Estimated by a model fitted to DFT

estimated HSE06 gives Zn_i diffusion in ordered zinc-blende In0.5Ga0.5As (charge state 0) a migration barrier of 0.6 eV.